## CaSr2SnN [P4/mmm]
ML-r²SCAN+rVV10 results
elastic stiffness C44: 36 GPa

## rhombohedral Ir1 Mg1 Mn6 Mo1 Te1 [R3m]
ML-DFT-r2SCAN results
imaginary part of the interband dielectric function at 3 eV: 19